Machine-learning estimates, not calculations

estimated r²SCAN+rVV10 predicts that Au(111) on N-ended MoN(11−20) (δ-MoN structure) (remark: this method has passed no lab check, and failed one on pairs that react) has an ideal work of separation (W_sep) of 0.79 J m-2.
estimated r²SCAN+rVV10 predicts that Pm-3m PrB6(111) on P-62m TaN(10-10) has a separation work of 3.33 J m-2.